A fitted model's guesses for real and hypothetical materials (not simulated directly):

We ran ML-r²SCAN+rVV10 on monolayer MoSSe (Se side down) on NbN(100) and found that its Wad (unrelaxed) is 0.95 J/m2.

When the Cr(110)/single-layer Sb2Te3 junction is calculated with ML-r²SCAN+rVV10, the Wad (unrelaxed) is 3.34 J/m2.

We ran ML-r²SCAN+rVV10 on monolayer PbI2 on TiTe2 and found that its Wad (unrelaxed) is 0.20 J/m2.

We ran ML-r²SCAN+rVV10 on the TiTe2/single-layer SnS junction and found that its Wad (unrelaxed) is 0.33 J/m2.